Q: What does ML-r²SCAN give for intermetallic Hf6Ni16Sn7 (R-3)?
A: The DOS(E_F) (with SOC) is 0.56 per eV per atom.

Q: What does ML-r2SCAN0, of the electrons alone, at long wavelengths give for BaHf(AuO3)2 (R-3)?
A: The linear birefringence is 0.47.

Q: What does ML-r²SCAN give for Mg2Zn10NiMoPt3 (I-4)?
A: The absorption cross section per unit volume of a small sphere in water from 400 to 700 nm is 14 μm²/μm³.

Task: estimate the ML-r2SCAN+rVV10 result for HfTaTi14Bi4N4 (I4/mmm).
Answer: reflectivity at 450 nm 48 %

Q: What does ML-r²SCAN give for Ag2CdSiSeS3 (Cm)?
A: The intensity of the strongest IR band is 653 km/mol.

Q: What does ML-r2SCAN+rVV10 shifted to the HSE06 gap give for CuCdSeI (Pna2_1)?
A: The reciprocal dispersive power is 10.

Q: What does ML-r²SCAN give for SrNiSbSn2 (Cm)?
A: The absorption cross section per unit volume of a small sphere in water from 400 to 700 nm is 15 μm²/μm³.

Q: What does ML-r²SCAN give for the calcium molybdenum silicide CaMoSi (Pnma)?
A: The ratio of bulk to shear moduli (K/G) is 1.7.

Q: What does ML-r²SCAN give for Sr(SSiN)2 (C2/c)?
A: The first moment of the normalized phonon density of states is 393 cm^-1.

Q: What does ML-r²SCAN give for intermetallic Ho5Ga3 (P6_3/mcm)?
A: The VLT (10 nm film) is 29 %.

Q: What does ML-r²SCAN give for Ca4Ga10Pd3Au3 (P2/m)?
A: The reflectivity at 450 nm is 59 %.

Task: estimate the ML-r²SCAN result for NASICON-type silver titanium phosphate.
Answer: electron effective mass along c 10 m₀

Q: What does ML-DD-r2SCANH with spin-orbit coupling give for the zinc cadmium sulfide ZnCd3S4 (P-4m2)?
A: The DD-r²SCANH E_g(min. direct) − E_g(fundamental) is 0.00 eV.

Q: What does ML-r²SCAN give for intermetallic V4PtRu5 (P4/mmm)?
A: The energy width ΔE of the hyperbolic window is 0.00 eV.

Task: estimate the ML-r²SCAN result for Ag2MgIn2S5 (Cm).
Answer: electron polaron binding energy 16 meV

Task: estimate the ML-r²SCAN result for ZrFe4P12 (P6/mmm).
Answer: E-modulus 323 GPa